orthorhombic cerium cobalt hydride (CeCoH₅) (Immm, orthorhombic) by ML-r²SCAN → width of hyperbolic range 0.00 eV
YNbAl (P4/nmm) by ML-r²SCAN → width of hyperbolic range 0.00 eV
tetragonal Fe-Co-In compound FeCo₂In₄ (I4/mmm, tetragonal) by ML-r²SCAN → width of hyperbolic range 0.00 eV
Hf4V3Rh (Pmmm) by ML-r²SCAN → width of hyperbolic range 0.00 eV
hexagonal Y-Sc-Pt compound YSc₂Pt₃ (P6/mmm, hexagonal) by ML-r²SCAN → width of hyperbolic range 0.00 eV
Ca3Pd9InP2 (P-3m1) by ML-r²SCAN → width of hyperbolic range 0.00 eV
tetragonal Sc-Ni-Ru compound ScNiRu₂ (P4/mmm, tetragonal) by ML-r²SCAN → width of hyperbolic range 0.00 eV
tetragonal Hf-Rh-Zn-Ga compound HfRh₄Zn₂Ga (P4/mmm, tetragonal) by ML-r²SCAN → width of hyperbolic range 0.00 eV
Zr2BTe (R-3m) by ML-r²SCAN → width of hyperbolic range 0.40 eV
Ca2YAg2 (P4/mbm) by ML-r²SCAN → width of hyperbolic range 0.00 eV
Ta3Hf2 (I4/mmm) by ML-r²SCAN → width of hyperbolic range 0.00 eV
monoclinic yttrium cobalt tin phosphide (YCo₂SnP) (P2/m, monoclinic) by ML-r²SCAN → width of hyperbolic range 0.00 eV